Machine-learning estimates, not calculations

[ML-estimated r2SCAN+rVV10] Nb(110) in contact with layered boron nitride-structured BN(0001) (remark: this method failed its lab check): work of separation = 0.45 J/m²
[ML-estimated r2SCAN+rVV10] tetragonal Ta5Si3(110)/monoclinic NbTe2(20-1) interface: work of separation = 1.98 J/m²
[ML-estimated r2SCAN+rVV10] Fm-3m CaO(100) on P212121 Rb2S5(001): work of separation = 0.39 J/m²
[ML-estimated r2SCAN+rVV10] α-Pt2Si(112)/orthorhombic HfSi2(021) interface: work of separation = 2.82 J/m²
[ML-estimated r2SCAN+rVV10] fcc Al(100)/SiC(110) (F-43m) interface (remark: this method failed a lab check: work of separation): work of separation = 2.58 J/m²
[ML-estimated r2SCAN+rVV10] half-Heusler NbFeSb(110)/tetragonal ZnSnAs2(110) interface: work of separation = 2.41 J/m²
[ML-estimated r2SCAN+rVV10] hexagonal Dy(0001)/orthorhombic Cu3Sn(021) interface: work of separation = 2.66 J/m²
[ML-estimated r2SCAN+rVV10] orthorhombic Ca2Sn(001)/tetragonal ThOTe(001) interface: work of separation = 0.64 J/m²
[ML-estimated r2SCAN+rVV10] cubic SrO(100)/orthorhombic AlInN2(010) [wurtzite (10-10)] interface: work of separation = 1.05 J/m²
[ML-estimated r2SCAN+rVV10] Ba(110) in contact with Ta-terminated tungsten carbide-structured TaN(0001) (remark: this method has passed no lab check, and failed one on pairs that react): work of separation = 2.17 J/m²
[ML-estimated r2SCAN+rVV10] Au(111) on TiAl-ended Ti3AlN(001) (antiperovskite structure) (remark: this method has passed no lab check, and failed one on pairs that react): work of separation = 2.97 J/m²
[ML-estimated r2SCAN+rVV10] hexagonal YB2(10-11)/CsCl-type PrHg(111) interface: work of separation = 2 J/m²
[ML-estimated r2SCAN+rVV10] orthorhombic CaCl2(010)/antifluorite K2S(110) interface: work of separation = 0.56 J/m²
[ML-estimated r2SCAN+rVV10] hexagonal Ru(10-10)/hexagonal Cr2AlC(10-10) interface: work of separation = 3.77 J/m²
[ML-estimated r2SCAN+rVV10] MAX-phase Ti2GaN(0001)/orthorhombic Cu2CdGeS4(010) interface (remark: this method failed a lab check: work of separation): work of separation = 3.05 J/m²
[ML-estimated r2SCAN+rVV10] tetragonal Zr3Te(110)/cubic CoGa(110) interface: work of separation = 3.85 J/m²
[ML-estimated r2SCAN+rVV10] tetragonal TiAl(110)/rhombohedral AgScO2(01-12) interface (remark: this method failed a lab check: work of separation): work of separation = 2.15 J/m²
[ML-estimated r2SCAN+rVV10] CsCl-type NdCd(110)/fcc Pt(110) interface: work of separation = 4.64 J/m²
[ML-estimated r2SCAN+rVV10] Fd-3m LaMg2(110) on Fm-3m CsF(100) (remark: this method failed a lab check: work of separation): work of separation = 0.58 J/m²
[ML-estimated r2SCAN+rVV10] B27-TiB(001)/tetragonal TiAl(001) interface: work of separation = 4.67 J/m²
[ML-estimated r2SCAN+rVV10] hexagonal ScTe(10-10)/hexagonal NbAu2(10-10) interface: work of separation = 1.41 J/m²
[ML-estimated r2SCAN+rVV10] tetragonal Ti2N(111)/monoclinic Al2O3(100) interface (remark: this method failed a lab check: work of separation): work of separation = 1.55 J/m²
[ML-estimated r2SCAN+rVV10] I4/mmm Y2BiO2(101) on Fm-3m Ac(111): work of separation = 1.88 J/m²
[ML-estimated r2SCAN+rVV10] PbFCl-type NdOCl(001)/orthorhombic Bi2O2S(110) interface: work of separation = 0.34 J/m²
[ML-estimated r2SCAN+rVV10] rhombohedral Sr2NI(0001)/orthorhombic CsO(011) interface: work of separation = 0.22 J/m²
[ML-estimated r2SCAN+rVV10] Ti(0001) in contact with Mo2N(100) (remark: this method has passed no lab check, and failed one on pairs that react): work of separation = 4.64 J/m²
[ML-estimated r2SCAN+rVV10] P63/mmc Cr2AlC(10-10) on Im-3m Li(110): work of separation = 1.98 J/m²
[ML-estimated r2SCAN+rVV10] cubic LaTe(100)/MAX-phase Ti2GaN(10-11) interface: work of separation = 1.42 J/m²
[ML-estimated r2SCAN+rVV10] cubic PtSn2(111)/trigonal La2O3(0001) interface (remark: this method failed a lab check: work of separation): work of separation = 0.59 J/m²
[ML-estimated r2SCAN+rVV10] Pnma IrSi(101) on C2/c Y2SiO5(11-1) (remark: this method failed a lab check: work of separation): work of separation = 1.31 J/m²
[ML-estimated r2SCAN+rVV10] orthorhombic IrGe(011)/cubic LuRh2(100) interface: work of separation = 3.2 J/m²
[ML-estimated r2SCAN+rVV10] hexagonal Ho(0001)/tetragonal TaAs(101) interface: work of separation = 3.75 J/m²